Estimated by a model fitted to DFT

compound	symmetry	system	functional	remark	result
quartz (SiO2)	P3221	complex of P substituting for O and Ga occupying one Si site at nearest-neighbour separation	ML-predicted HSE06	-	binding energy (positive if they attract) (between neutral defects) 3.59 eV
c-Si	-	complex of vanadium on a lattice site and Cl at an interstitial site	ML-predicted DFT-HSE06	-	pair binding energy for E_F at the CBM (isolated defects minus complex) 1.4 eV
monoclinic HfO2	-	first-neighbour pair formed by substitutional F on the O site and one Cd atom in place of a host Hf atom	ML-HSE06	-	binding energy of the pair in charge state -1 0.99 eV
BN	F-43m	Cl interstitial as a nearest neighbour of substitutional La on the B site	ML-predicted HSE06	shallow levels aren't counted	E_C − ε(+1/0) 2.07 eV
wurtzite GaN	-	nearest-neighbor pair of substitutional Mo on the Ga sublattice and Ge substituting for Ga	ML-predicted HSE06	-	neutral binding energy 0.06 eV
α-Al2O3	-	C on the O sublattice immediately neighbouring substitutional As on the Al site	surrogate HSE06	-	complex binding energy for total charge +4 0.36 eV
4H-SiC	-	complex of a single N atom replacing C and Li at an interstitial site at nearest-neighbour separation	ML-HSE06	-	binding energy for all-neutral constituents 1.25 eV
AlAs	F-43m	Bi migration by the interstitial mechanism, zinc-blende, charge +1	estimated HSE06	-	rate-limiting migration barrier 1.2 eV
sinoite (Si2N2O)	-	single Li atom replacing Si directly beside an extra Na atom between lattice sites	ML-HSE06	-	Fermi-level-dependent binding energy at mid-gap 3.22 eV
2H-WSe2	P63/mmc	complex of Zr substituting for W and Cd on the W sublattice at nearest-neighbour separation	ML-predicted HSE06	-	binding energy (Fermi level at mid-gap) -0.04 eV
hexagonal La2O3	-	nearest-neighbor pair of an extra, interstitial C atom and interstitial Be	surrogate HSE06	-	pair binding energy at total charge +4 -0.1 eV
GaP	F-43m	I hopping via vacancies, zinc-blende, on P's site, paired with a vacancy of P, charge +3	surrogate r2SCAN	-	long-range migration barrier 2.86 eV
zinc-blende ZnSe	-	substitutional S on the Se site next to one Ni atom in an interstitial position	ML-predicted HSE06	-	binding energy (positive if they attract) (S_Se(0) + Ni_i(0) → S_Se–Ni_i(0)) 0.18 eV
quartz-type GeO2	-	extra Cr atom between lattice sites directly beside an interstitial H atom	surrogate HSE06	shallow levels aren't counted	depth of the +2/+1 level below the CBM 3.04 eV
CdTe	F-43m	N_Te-V_Te pair in the +1 charge state, zinc-blende	ML-estimated r2SCAN	-	kinetic barrier to long-range diffusion 1.48 eV
wurtzite AlN	-	missing N atom beside the N vacancy	ML-estimated HSE06	-	pair binding energy (v_N(+2) + v_N(+3) → v_N–v_N(+5)) -1.88 eV
monoclinic ZrO2	-	Mn_i interstitial beside sulfur at an oxygen site	ML-predicted HSE06	shallow levels aren't counted	energy of the 0/-1 transition below the conduction band bottom 0.68 eV
W	-	Bi on W moving with a neighbouring V_W, bcc	ML-estimated r2SCAN	-	hopping barrier for long-range diffusion 2.31 eV
β-Ga2O3	-	Ti on Ga's site next to interstitial H	ML-predicted HSE06	shallow levels aren't counted	position of the +2/+1 level above the VBM 3.12 eV
bixbyite In2O3	-	F_O-C_i pair	estimated HSE06	-	pair binding energy at total charge +1 0.38 eV
bromellite (BeO)	-	complex of As replacing an O atom and interstitial F	estimated HSE06	-	E_B (neutral) 3.12 eV
MgO	Fm-3m	Na substituting for Mg paired with a Re atom occupying a Mg site	ML-estimated HSE06	shallow levels aren't counted	+1/0 thermodynamic level (from VBM) 3.84 eV
diamond	-	Si in place of one C atom paired with a Fe_i interstitial	ML-HSE06	shallow levels aren't counted	transition level above valence band (+1/0) 3.49 eV
zinc-blende GaAs	F-43m	H_i interstitial next to an oxygen interstitial	ML-estimated HSE06	-	Fermi-level-dependent binding energy at mid-gap 0.46 eV